ML-r2SCAN with HSE06's shift predicts that a-Zr<sub>58</sub>As<sub>9</sub>Se<sub>33</sub> (remark: a learned potential made the glass; this method failed a lab check) has a predicted Tauc gap of 2.7 eV.

ML-HSE06 + spin-orbit coupling gives MgS0.4375Se0.5625/In0.5Ga0.5As0.75P0.25 on InP(001) (remark: this method failed a lab check) an electron barrier from the first layer into the second of -1.0 eV.

ML-PBEsol predicts that intermetallic Y<sub>10</sub>Ba<sub>3</sub>Bi<sub>3</sub> (P2<sub>1</sub>/c, No. 14) has a predicted band gap of 0.0 eV.

ML-r2SCAN predicts that Ni<sub>63</sub>B<sub>26</sub>Ti<sub>11</sub> amorphous alloy (remark: a learned potential made the glass; the modulus is about 15% above a fully relaxed glass's) has a Young's modulus of 157 GPa.

ML-r2SCAN predicts that Pd and Au on each other's sites in intermetallic Pd<sub>4</sub>Au<sub>2</sub>Zn<sub>3</sub> (C2/m, No. 12) (charge: 0) has an energy to exchange two nearby atoms of 0.2 eV.

ML-r2SCAN+rVV10 predicts that a film of NdZn (100) on GaAs (111)A, fit 3 (remark: this method failed a lab check) has a work of separation of 2.4 J/m².

ML-r2SCAN+rVV10 predicts that ThTe<sub>2</sub>I<sub>2</sub> in bilayer form (remark: this method failed a lab check) has a work of separation of 0.21 J/m².

ML-r2SCAN gives a single H ↔ C site swap in C4H5AgN4O3 (#4) (charge: 0) an energy to exchange two nearby atoms of 0.7 eV.

ML-r2SCAN predicts that crystalline Zr3W on amorphous SiO2 (remark: a learned potential made the glass) has a unrelaxed work of separation of 3.2 J/m².

ML-r2SCAN predicts that Hf and Ga on each other's sites in HfGaGe (hafnium gallium germanide) (Cmcm, No. 63) (charge: 0) has an energy to exchange two nearby atoms of 2.3 eV.

ML-r2SCAN+rVV10 with HSE06 band edges gives Ca<sub>Bi</sub> in intermetallic Ca<sub>2</sub>Bi (I4/mmm, No. 139) (remark: further charges may be stable) a transition level above valence band (+1/0) of 0.3 eV.

ML-HSE06 gives cesium bromate (R3m, No. 160) an electronic permittivity of 2.7.

ML-r2SCAN+rVV10 gives neutral Va<sub>In</sub> in ordered In<sub>0.875</sub>Al<sub>0.125</sub>P (F-43m, No. 216) (In-rich) a formation energy of 4.6 eV.

ML-r2SCAN+D3 gives amorphous Ge32Si23Se42Te3 (remark: a learned potential made the glass) a formation energy of -0.1 eV/atom.

ML-r2SCAN gives intermetallic Sc<sub>2</sub>PdAg (Fm-3m, No. 225) a resistivity at 300 K of 18 μΩ cm.

ML-r2SCAN+rVV10 gives a film of ZrGe (010) on PbSe (100) (remark: this method failed a lab check) a work of separation of 1.2 J/m².